# ML estimates for materials that may not exist

[ML-r2SCAN] Ti16Ga4Co9Ir3 (No. 164), (01-13) face: specific surface energy = 2.31 J/m²